Crystal & Symmetry & System & Functional & Remark & Result \\
\hline
amorphous SiO2/HfO2 with an oxide layer of 75% Ta and 25% Pr & - & - & ML-DFT (r2SCAN) & a learned potential made the glass; this method failed a lab check; the HfO2 is largely crystalline & ΔVt -0.241 V \\
interface of LaYO$_3$ with SrHf$_{0.5}$Sn$_{0.5}$O$_3$, pseudomorphic on LaInO$_3$(001) & - & - & an ML model of a dielectric-dependent hybrid + SOC & this method failed a lab check & electron barrier from LaYO$_3$ into SrHf$_{0.5}$Sn$_{0.5}$O$_3$ -0.83 eV \\
NiPd5Pt6 & Immm & neutral Pd vacancy, Pd-rich & ML-DFT (r2SCAN) & - & E$_f$ 1.06 eV \\
tetragonal V$_2$Ru$_4$GeSn(102) surface & P4/mmm & - & ML-DFT (r2SCAN) & - & surface energy per unit area 2.06 J m⁻² \\
interface of Si$_{0.25}$Ge$_{0.6875}$Sn$_{0.0625}$ with In$_{0.0625}$Al$_{0.75}$Ga$_{0.1875}$As$_{0.8125}$P$_{0.1875}$, pseudomorphic on Ge(001) & - & - & ML-HSE06 + SOC & this method failed a lab check & hole barrier from Si$_{0.25}$Ge$_{0.6875}$Sn$_{0.0625}$ into In$_{0.0625}$Al$_{0.75}$Ga$_{0.1875}$As$_{0.8125}$P$_{0.1875}$ 0.96 eV \\
BaBi2Lu4O10 & P21/c & - & ML-DFT (r2SCAN) & - & ε$_s$ 21.8 \\
interface of β-Al$_{1.5}$Ga$_{0.5}$O$_3$ with β-Ga$_2$O$_3$, pseudomorphic on β-Ga$_2$O$_3$(010) & - & - & an ML model of a dielectric-dependent hybrid + SOC & this method failed a lab check & hole barrier from β-Al$_{1.5}$Ga$_{0.5}$O$_3$ into β-Ga$_2$O$_3$ -0.12 eV \\
monoclinic caesium sulfamate & P2$_1$/c & missing N atom & ML-hybrid DFT (HSE06) & further charges may be stable & (0/-) acceptor level above the valence band 3.80 eV \\
rhombohedral Ba$_7$B$_6$O$_{21}$ & R$\bar{3}$m & - & ML-DFT (r2SCAN) & - & predicted electronic band gap 2.93 eV \\
amorphous Sb9Si5Te53S33 & - & - & an ML model of a learned potential & - & specific mass 4.70 g cm⁻³ \\
PdW/a-SiO$_2$ & - & - & ML-DFT (r2SCAN) & a learned potential made the glass & unrelaxed work of separation 0.54 J m⁻² \\
orthorhombic AlFe$_{24}$Ni$_7$ & Cmmm & - & ML-DFT (r2SCAN) & - & enthalpy of formation -0.05 eV atom⁻¹ \\
orthorhombic LaCoCd$_2$ & Cmcm & - & ML-r2SCAN+rVV10 & - & compression modulus 67 GPa \\
rhombohedral MgZnSe$_2$ & R3m & substitutional Li on the Mg site, growth conditions most conducive to defect formation & ML-r2SCAN+rVV10 with HSE06 band edges & further charges may be stable & energy of defect formation with the Fermi level at the gap centre 0.13 eV \\
MoSc/a-Al$_2$O$_3$ & - & - & ML-DFT (r2SCAN) & a learned potential made the glass & unrelaxed work of separation 3.77 J m⁻² \\
amorphous SiO$_2$/HfO$_2$ interface modified by an oxide layer of 75 at.% Lu and 25 at.% Sm on a cation basis & - & - & ML-DFT (r2SCAN) & a learned potential made the glass; this method failed a lab check; the HfO2 is largely crystalline & ΔVt -0.300 V \\
Os(0001) on RuB2(110) (ruthenium diboride structure) & - & - & ML-r2SCAN+rVV10 & this method failed a lab check & work of separation 4.79 J m⁻² \\
glassy Sn$_{22.7}$W$_8$O$_{69.3}$ & - & - & ML-r2SCAN+rVV10 & a learned potential made the glass & gravimetric density 6.49 g cm⁻³ \\
MgS0.3125Te0.6875/Hg0.3125Zn0.4375Mg0.25Te on Zn0.3125Mg0.6875Te(001) & - & - & ML-HSE06 + SOC & this method failed a lab check & electron barrier from MgS$_{0.3125}$Te$_{0.6875}$ into Hg$_{0.3125}$Zn$_{0.4375}$Mg$_{0.25}$Te -0.69 eV \\
monoclinic BaZrTi$_3$O$_9$(001) surface & P2/m & - & an ML model of the study of adsorption in HSE06 (starting from r2SCAN's structures) & - & HSE06 adsorption energy of OH 2.25 eV \\
TiHf2Au & Ama2 & - & ML-DFT (r2SCAN) & - & Drude plasma frequency 2.74 eV \\
γ-elemental boron & - & substitutional C atom & ML-r2SCAN with HSE06 band edges & further charges may be stable & (+/0) donor level above the valence band 2.10 eV \\
InSb/AlAs0.625Sb0.375 on GaAs(001) & - & - & ML-HSE06 + SOC & this method failed a lab check & electron barrier from InSb into AlAs$_{0.625}$Sb$_{0.375}$ 0.44 eV \\
KMnAs2O7 & P-1 & - & ML-r2SCAN+U+rVV10 & - & modulus of rigidity 29.9 GPa \\